# Properties predicted by machine learning for possibly hypothetical materials (not calculations)

We ran ML-r2SCAN+U, with HSE06's ε∞ on Y2MnSnO6 in P21/c and found that its static ε$_r$ is 18.1.